Surrogate-model predictions for known or invented materials (not first-principles results).

We ran ML-r2SCAN+U and HSE06 on NaMgAlF6 in C2/c and found that its static dielectric constant is 5.09. We ran ML-r2SCAN with HSE06 band edges on Cl(O) in CdMg3Nb2O11Sm2 in #31 (at the chemical potential limit most favorable to the defect) (remark: further charges may be stable) and found that its formation energy with Fermi level in mid gap is 2.34 eV. We ran ML-r2SCAN with HSE06 band edges on Mo3P on diamond(110) (remark: this method failed a lab check) and found that its electron barrier is 4.36 eV. When an amorphous Y0.7Zr0.3O1.41N0.16/4H-SiC gate stack is calculated with ML-r2SCAN with hybrid band edges (remark: a learned potential made the glass; this method failed a lab check), the electron barrier is 0.07 eV. When Ag4AsMnSe2Te3 in #25 is calculated with ML-r²SCAN, the estimated band gap is 0.00 eV. We ran ML-r2SCAN+rVV10 with HSE06 band edges on Pmc21 AlGaN2(110) [wurtzite (10-10)] on Immm RbO(011) and found that its valence offset (film less substrate) is -2.19 eV. When Cr2N7Sr5 in #2 is calculated with ML-r²SCAN, the electronic permittivity is 5.76. When a (010) slab of Al2O4Pb in #40 (from the bulk band edges) is calculated with ML-HSE06, the ionization potential is 7.48 eV. We ran ML-r2SCAN+rVV10 on BL MgAs2Te4 (remark: this method failed a lab check) and found that its work of separation is 0.321 J/m². When F-43m InSb(110) on R-3m CdCN2(11-20) is calculated with ML-r2SCAN+rVV10 (remark: this method failed a lab check), the work of separation is 0.59 J/m². We ran ML-r2SCAN, quasi-harmonic to first order on Dy2La8O41Te12 in #197 and found that its mean linear thermal expansion at 300 K by r2SCAN is 10.8 10⁻⁶/K. When the CaGe2–BeTe(001) interface is calculated with ML-r²SCAN, the interface energy is -0.69 J/m².